Machine-learning estimates, not calculations

Within ML-r2SCAN, Re substituting C and migrating via a C vacancy, q = -1 in SiC (3C) is found to have an energy barrier for diffusion (excluding formation) of 4.66 eV.